Task: estimate the ML-r²SCAN+rVV10 with HSE06 band edges result for Zr(Sn) in monoclinic K1 Sb3 Sn2 in Cc, No. 9 (remark: further charges may be stable).
Answer: E(+/0) - E_VBM 0.01 eV

Task: estimate the ML-DD-RSH-CAM result for V on Ge's site in Ge5Si11 in P1 (remark: further charges may be stable).
Answer: E(+/0) - E_VBM 0.01 eV

Task: estimate the ML-HSE result for Y on Mg's site in MgTe in P63mc (remark: further charges may be stable).
Answer: E(+/0) - E_VBM 2.79 eV

Task: estimate the ML-HSE result for Sn(Cd) in tetragonal ordered CdSn0.5Ge0.5As2 in I-4, No. 82 (remark: further charges may be stable).
Answer: E(+/0) - E_VBM 0.45 eV

Q: What does ML-HSE give for Cu(Na) in monoclinic Al2 Cu1 Na1 S4 in Pc, No. 7 (remark: further charges may be stable)?
A: The E(+/0) - E_VBM is 0.21 eV.

Task: estimate the ML-r²SCAN with HSE06 band edges result for Cu(Li) in rhombohedral lithium niobate in R3c, No. 161 (remark: further charges may be stable).
Answer: E(+/0) - E_VBM 3.54 eV

Task: estimate the ML-HSE result for Pd(Rb) in orthorhombic Pd3 Rb2 Se4 in Fddd, No. 70 (remark: further charges may be stable).
Answer: E(+/0) - E_VBM 0.05 eV

Task: estimate the ML-HSE result for H(i) in orthorhombic Cu1 Nb1 Rb2 Te4 in Fddd, No. 70 (remark: further charges may be stable).
Answer: E(+/0) - E_VBM 0.72 eV

Q: What does ML-DD-RSH-CAM give for Va(N) in orthorhombic ordered Ga0.5Al0.5N in Pmc2_1, No. 26 (remark: further charges may be stable)?
A: The E(+/0) - E_VBM is 4.33 eV.

Q: What does ML-HSE give for Cl on S's site in KNaS in Pnma (remark: further charges may be stable)?
A: The E(+/0) - E_VBM is 3.55 eV.

Q: What does ML-HSE give for O(i) in monoclinic Ir1 K2 O4 in C2/m, No. 12 (remark: further charges may be stable)?
A: The E(+/0) - E_VBM is 0.64 eV.

Task: estimate the ML-HSE result for C(N) in hexagonal ordered Ba1.5Sr1.5SbN in P6_3/mmc, No. 194 (remark: further charges may be stable).
Answer: E(+/0) - E_VBM 0.38 eV

Task: estimate the ML-HSE result for Cl(O) in orthorhombic titanium dioxide in Pbca, No. 61 (remark: further charges may be stable).
Answer: E(+/0) - E_VBM 3.78 eV

Q: What does ML-r²SCAN+rVV10 with HSE06 band edges give for P(S) in hexagonal rubidium disulfide in P-62m, No. 189 (remark: further charges may be stable)?
A: The E(+/0) - E_VBM is 0.35 eV.

Q: What does ML-r²SCAN with HSE06 band edges give for N on O's site in BaZn2(PO4)2 in P21/c (remark: further charges may be stable)?
A: The E(+/0) - E_VBM is 0.98 eV.

Task: estimate the ML-r²SCAN with HSE06 band edges result for interstitial Li in SrLu2S4 in Pnma (remark: further charges may be stable).
Answer: E(+/0) - E_VBM 2.64 eV

Task: estimate the ML-r²SCAN with HSE06 band edges result for Ag on Mg's site in MgP2O6 in C2/c (remark: further charges may be stable).
Answer: E(+/0) - E_VBM 1.13 eV

Task: estimate the ML-r²SCAN with HSE06 band edges result for N on C's site in C2H5O3Re in P21/c (remark: further charges may be stable).
Answer: E(+/0) - E_VBM 1.26 eV

Q: What does ML-r²SCAN with HSE06 band edges give for Au(Sc) in orthorhombic Au2 Lu1 S4 Sc1 in Pmc2_1, No. 26 (remark: further charges may be stable)?
A: The E(+/0) - E_VBM is 0.29 eV.

Q: What does ML-r²SCAN with HSE06 band edges give for P(S) in monoclinic N1 O1 S2 Y3 in C2/m, No. 12 (remark: further charges may be stable)?
A: The E(+/0) - E_VBM is 1.11 eV.

Task: estimate the ML-r²SCAN with HSE06 band edges result for Mn on Te's site in IrSbTe in P213 (remark: further charges may be stable).
Answer: E(+/0) - E_VBM 0.30 eV

Q: What does ML-r²SCAN+rVV10 with HSE06 band edges give for P(Al) in monoclinic Al1 Ga2 P3 in Cc, No. 9 (remark: further charges may be stable)?
A: The E(+/0) - E_VBM is 1.39 eV.

Q: What does ML-HSE give for Al(Sr) in tetragonal tristrontium aluminate in I4/mmm, No. 139 (remark: further charges may be stable)?
A: The E(+/0) - E_VBM is 3.69 eV.

Q: What does ML-HSE give for Co(Al) in monoclinic aluminum niobate in C2/m, No. 12 (remark: further charges may be stable)?
A: The E(+/0) - E_VBM is 0.85 eV.

Q: What does ML-HSE give for Sc(Mg) in rhombohedral ordered Mg0.2Cd0.8Te in R3m, No. 160 (remark: further charges may be stable)?
A: The E(+/0) - E_VBM is 1.70 eV.

Q: What does ML-r²SCAN with HSE06 band edges give for In vacancy in ZrAuIn in F-43m (remark: further charges may be stable)?
A: The E(+/0) - E_VBM is 0.35 eV.

Q: What does ML-r²SCAN with HSE06 band edges give for Li(i) in triclinic Li1 Na2 P7 in P-1, No. 2 (remark: further charges may be stable)?
A: The E(+/0) - E_VBM is 2.05 eV.

Task: estimate the ML-r²SCAN with HSE06 band edges result for interstitial Al in Al3GaP4 in P-43m (remark: further charges may be stable).
Answer: E(+/0) - E_VBM 2.20 eV

Q: What does ML-r²SCAN with HSE06 band edges give for Va(O) in orthorhombic O4 Pr1 Si1 Te1 Y1 in Pbcm, No. 57 (remark: further charges may be stable; 4f levels left out)?
A: The E(+/0) - E_VBM is 1.10 eV.

Q: What does ML-DD-RSH-CAM give for Sn(Bi) in monoclinic Bi1 O9 Sb3 in P2_1/m, No. 11 (remark: further charges may be stable)?
A: The E(+/0) - E_VBM is 2.73 eV.

Task: estimate the ML-r²SCAN+rVV10 with HSE06 band edges result for S(As) in tetragonal As1 O1 Sb1 Sr4 in I4mm, No. 107 (remark: further charges may be stable).
Answer: E(+/0) - E_VBM 1.70 eV